Estimates for ideal, clean interfaces

Task: estimate the ML-estimated r2SCAN+rVV10 result for TaN(11-20) (P-6m2)/TiO2(101) (I41/amd) (remark: this method failed a lab check: work of separation).
Answer: work of separation 2.84 J/m2

Task: estimate the ML-estimated r2SCAN+rVV10 result for ZrNi3(10-10)/NbGa3(001).
Answer: work of separation 3.9 J/m2

Q: What does ML-estimated r2SCAN+rVV10 give for Al(111) on Mo-ended SrMoO3(001) (cubic perovskite structure) (remark: this method has passed no lab check, and failed one on pairs that react)?
A: The work of separation is 1.85 J/m2.

Task: estimate the ML-estimated r2SCAN+rVV10 result for NdB6(111)/BaNbO3(100).
Answer: work of separation 1.52 J/m2

Task: estimate the ML-estimated r2SCAN+rVV10 result for C2/m CuAl(001) on P4/nmm BiOF(001) (remark: this method failed a lab check: work of separation).
Answer: work of separation 1.5 J/m2

Task: estimate the ML-estimated r2SCAN+rVV10 result for the YAlO3(010)/Sb(0001) interface (remark: this method failed a lab check: a work of adhesion's change between two substrates).
Answer: work of separation 0.89 J/m2

Q: What does ML-estimated r2SCAN+rVV10 give for Pm-3m LaPb3(100) on I4/mmm Sr3Ti2O7(001) (remark: this method failed a lab check: work of separation)?
A: The work of separation is 0.79 J/m2.

Q: What does ML-estimated r2SCAN+rVV10 give for VRh3(110)/ScSb(100)?
A: The work of separation is 2.93 J/m2.